Machine-learning estimates, not calculations

Crystal, Theory, Remark, Result
bcc W(110) grown on Mg₂Sn(110), surrogate r2SCAN+rVV10, this method failed a lab check: work of separation, interface separation energy 2.6 J/m^2
ZrGe(010) grown on Pd₇Se₄(100), surrogate r2SCAN+rVV10, -, interface separation energy 3.1 J/m^2
cubic La(100) grown on TiAl₃(112), surrogate r2SCAN+rVV10, -, interface separation energy 2.1 J/m^2
SrO(100) grown on tetragonal ZrO₂(001), surrogate r2SCAN+rVV10, -, interface separation energy 0.9 J/m^2
PrH₂(111) grown on Nb₂AlC(0001), surrogate r2SCAN+rVV10, -, interface separation energy 2.6 J/m^2
MoGe₂(100) grown on Ni(100), surrogate r2SCAN+rVV10, -, interface separation energy 3.6 J/m^2
Hf₃Te₂(001) grown on rhombohedral Ga₂O₃(011̄2), surrogate r2SCAN+rVV10, this method failed a lab check: work of separation, interface separation energy 0.5 J/m^2
CaSe(100) grown on Mg₃NF₃(100), surrogate r2SCAN+rVV10, -, interface separation energy 1 J/m^2
interface between Zn(0001) and BeAl₂O₄(101) (olivine type), surrogate r2SCAN+rVV10, this method failed a lab check: a work of adhesion's change between two substrates, work of interfacial separation per unit area 0.7 J/m^2
Im-3m Nb(100) on Pm-3m LaZn(110), surrogate r2SCAN+rVV10, -, interface separation energy 2.8 J/m^2
Pa-3 MgSe2(110) on P42/nmc HgI2(001), surrogate r2SCAN+rVV10, -, interface separation energy 0.2 J/m^2
Fm-3m NdSe(100) on P4/nmm PrOCl(001), surrogate r2SCAN+rVV10, this method failed a lab check: work of separation, interface separation energy 0.8 J/m^2
Zr(0001) grown on SrPd₂(111), surrogate r2SCAN+rVV10, -, interface separation energy 2.5 J/m^2
Ta₂AlC(0001) grown on NdOBr(001), surrogate r2SCAN+rVV10, this method failed a lab check: work of separation, interface separation energy 0.6 J/m^2
Hf₃Si₂(110) grown on bcc W(110), surrogate r2SCAN+rVV10, -, interface separation energy 5.3 J/m^2
interface between Bi(0001) and V-terminated SrVO₃(001) (cubic perovskite type), surrogate r2SCAN+rVV10, "this method has passed no lab check, and failed one on pairs that react", work of interfacial separation per unit area 0.6 J/m^2
TiC(100) grown on Co₂MnSn(110), surrogate r2SCAN+rVV10, -, interface separation energy 2.9 J/m^2
CaAg(010) grown on Ta₂N(0001), surrogate r2SCAN+rVV10, -, interface separation energy 2.3 J/m^2
K(100) grown on NiSi₂(110), surrogate r2SCAN+rVV10, -, interface separation energy 1.1 J/m^2
Fm-3m TaC(100) on R-3 Mo3Te4(01-12), surrogate r2SCAN+rVV10, -, interface separation energy 0.8 J/m^2
Pm-3m HoMg(110) on Fm-3m Cs2GeF6(110), surrogate r2SCAN+rVV10, this method failed a lab check: work of separation, interface separation energy 1 J/m^2
Ga(001) grown on MgAu(110), surrogate r2SCAN+rVV10, -, interface separation energy 1.6 J/m^2
Er(101̄0) grown on BeAl₂O₄(100), surrogate r2SCAN+rVV10, this method failed a lab check: work of separation, interface separation energy 2.6 J/m^2
TiAlN₂(001) [rock salt (100)] grown on RuSb₂(101), surrogate r2SCAN+rVV10, this method failed a lab check: work of separation, interface separation energy 1.8 J/m^2
P21/m MoTe2(001) on P21/m Ir4Si5(100), surrogate r2SCAN+rVV10, -, interface separation energy 1.2 J/m^2
Fm-3m Rh2P(100) on Pm-3m SrZrO3(100), surrogate r2SCAN+rVV10, this method failed a lab check: work of separation, interface separation energy 2.2 J/m^2
LuS(100) grown on LiPb(101̄1), surrogate r2SCAN+rVV10, -, interface separation energy 1 J/m^2
LiZn(100) grown on RuP₂(101), surrogate r2SCAN+rVV10, this method failed a lab check: work of separation, interface separation energy 2.5 J/m^2
ZnAl₂Se₄(001) grown on C-type Pr₂O₃(100), surrogate r2SCAN+rVV10, -, interface separation energy 1.6 J/m^2
P63/mcm Hf5Si3(10-10) on Fm-3m TbAs(100), surrogate r2SCAN+rVV10, -, interface separation energy 2.4 J/m^2
P21212 Pd7Se4(010) on Pnma Cr3C2(001), surrogate r2SCAN+rVV10, -, interface separation energy 3.3 J/m^2
Bi₃Se₄(0001) grown on CaF₂(111), surrogate r2SCAN+rVV10, this method failed a lab check: work of separation, interface separation energy 0.2 J/m^2